Estimates for ideal, clean interfaces

Q: What does ML-estimated r²SCAN+rVV10 give for the Fm-3m Al (111)/Pcca BiGaO3 (010) interface (remark: this method failed a lab check: work of separation)?
A: The W_sep is 0.4 J/m^2.

Q: What does ML-estimated r²SCAN+rVV10 give for the P2_13 ZrOS (100)/Cmcm AgCuS (010) interface?
A: The W_sep is 1.4 J/m^2.

Q: What does ML-estimated r²SCAN+rVV10 give for the Im-3m Ta (110)/P6_3/mmc GaSe (0001) interface (remark: this method failed a lab check: work of separation)?
A: The W_sep is 1.7 J/m^2.

Q: What does ML-estimated r²SCAN+rVV10 give for Pm-3m NbIr3(110) on Fd-3m ZnAl2O4(110) (remark: this method failed a lab check: work of separation)?
A: The W_sep is 2.3 J/m^2.

Q: What does ML-estimated r²SCAN+rVV10 give for Pnma LaInO3(100) on Fd-3m Mg2GeO4(110)?
A: The W_sep is 3 J/m^2.

Task: estimate the ML-estimated r²SCAN+rVV10 result for Im-3m Na(110) on Ama2 Sr2SnS4(100) (remark: this method failed a lab check: work of separation).
Answer: W_sep 0.9 J/m^2

Q: What does ML-estimated r²SCAN+rVV10 give for the Sc (0001)/HfO2 (−111) (baddeleyite type) interface (remark: this method failed a lab check: a work of adhesion's change between two substrates)?
A: The W_sep is 2.2 J/m^2.

Task: estimate the ML-estimated r²SCAN+rVV10 result for the P6_3/mcm Zr5Al3C (0001)/P6/mmm VB2 (10-11) interface.
Answer: W_sep 4 J/m^2

Q: What does ML-estimated r²SCAN+rVV10 give for P4/nmm ZrSiS(001) on Fm-3m Co(110)?
A: The W_sep is 1.9 J/m^2.

Q: What does ML-estimated r²SCAN+rVV10 give for the I-42d CdSnAs2 (110)/P2_1/c As2Se3 (010) interface?
A: The W_sep is 0.4 J/m^2.

Task: estimate the ML-estimated r²SCAN+rVV10 result for Ir(111) on NbC(001) (rock salt structure) (remark: this method has passed no lab check, and failed one on pairs that react).
Answer: W_sep 3.5 J/m^2

Q: What does ML-estimated r²SCAN+rVV10 give for the Fd-3m MgCu2 (100)/Fm-3m Rb2PtCl6 (111) interface (remark: this method failed a lab check: work of separation)?
A: The W_sep is 1 J/m^2.

Q: What does ML-estimated r²SCAN+rVV10 give for Pnma Ni2Ge(100) on Fm-3m Co2MnSi(111)?
A: The W_sep is 4.3 J/m^2.

Task: estimate the ML-estimated r²SCAN+rVV10 result for the Bi (0001)/Mo-ended CuAl2-structured Mo2B (001) interface (remark: this method has passed no lab check, and failed one on pairs that react).
Answer: W_sep 2.4 J/m^2

Q: What does ML-estimated r²SCAN+rVV10 give for P6/mmm BaAg5(10-10) on Fm-3m BaS(100) (remark: this method failed a lab check: work of separation)?
A: The W_sep is 0.7 J/m^2.

Q: What does ML-estimated r²SCAN+rVV10 give for the Pmmn CrSBr (001)/F-43m BAs (110) interface?
A: The W_sep is 0.3 J/m^2.

Task: estimate the ML-estimated r²SCAN+rVV10 result for the F-43m InP (111)A/P6_3/mmc Li3P (0001) interface.
Answer: W_sep 1.3 J/m^2

Task: estimate the ML-estimated r²SCAN+rVV10 result for the R3m CsGeI3 (11-20)/I4/mmm Tb2O2Te (103) interface.
Answer: W_sep 0.4 J/m^2

Q: What does ML-estimated r²SCAN+rVV10 give for Pm-3m MgPd(100) on R-3 BaSnF6(10-10) (remark: this method failed a lab check: work of separation)?
A: The W_sep is 1.6 J/m^2.

Q: What does ML-estimated r²SCAN+rVV10 give for the P-43n Ag3PO4 (100)/Pm-3m BaZrO3 (100) interface?
A: The W_sep is 1.6 J/m^2.

Task: estimate the ML-estimated r²SCAN+rVV10 result for the Ta (110)/SiC (110) (zinc blende type) interface (remark: this method failed its lab check).
Answer: W_sep 4.1 J/m^2

Q: What does ML-estimated r²SCAN+rVV10 give for the Ru (0001)/rock salt-structured NaF (001) interface (remark: this method failed a lab check: a work of adhesion's change between two substrates)?
A: The W_sep is 0.5 J/m^2.

Q: What does ML-estimated r²SCAN+rVV10 give for the Fd-3m ZnGa2O4 (100)/F-43m AlSb (110) interface?
A: The W_sep is 1.6 J/m^2.

Task: estimate the ML-estimated r²SCAN+rVV10 result for R-3m NiBr2(0001) on R-3 BaSnF6(11-20).
Answer: W_sep 0.2 J/m^2